Task: estimate the ML-r2SCAN+U result for Cu$_{3}$O$_{19}$Ta$_{7}$ (space group P6$_{3}$).
Answer: mean electron effective mass 1.38 m_e

Task: estimate the ML-r2SCAN+rVV10 result for Na₁₄LaTl₂HCl₁₈ (space group P1̄).
Answer: shear modulus 12.6 GPa